Estimated by a model fitted to DFT

formula & method & remark & interface separation energy [J/m2] \\
\hline
CoGa$_3$(001)/TbTe(100) & ML-estimated r2SCAN+rVV10 & - & 1.64 \\
MgCu$_2$(100)/Fe$_2$O$_3$(10$\bar{1}$1) & ML-estimated r2SCAN+rVV10 & this method failed a lab check: work of separation & 2.7 \\
Pmn21 Cu2CdSiS4(110) on Pmc21 AlGaN2(110) [wurtzite (10-10)] & ML-estimated r2SCAN+rVV10 & - & 0.82 \\
K$_2$Se(110)/Xe(110) & ML-estimated r2SCAN+rVV10 & - & 0.13 \\
CoAl(110)/In$_2$Ge$_2$O$_7$(110) & ML-estimated r2SCAN+rVV10 & this method failed a lab check: work of separation & 2.03 \\
HfH$_2$(101)/NiS(11$\bar{2}$0) & ML-estimated r2SCAN+rVV10 & - & 2.3 \\
Ac(100)/Ni$_3$Se$_2$(11$\bar{2}$0) & ML-estimated r2SCAN+rVV10 & - & 3.01 \\
BiI$_3$(0001)/K$_2$O(111) & ML-estimated r2SCAN+rVV10 & - & 0.36 \\
WC(10$\bar{1}$0)/CaCl$_2$(100) & ML-estimated r2SCAN+rVV10 & this method failed a lab check: work of separation & 0.21 \\
C2/m NbAs2(001) on Pmn21 WTe2(001) & ML-estimated r2SCAN+rVV10 & - & 1.09 \\
Li$_3$Sb(100)/SrS(100) & ML-estimated r2SCAN+rVV10 & - & 0.78 \\
ThP(100)/BaZnF$_4$(110) & ML-estimated r2SCAN+rVV10 & this method failed a lab check: work of separation & 1.18 \\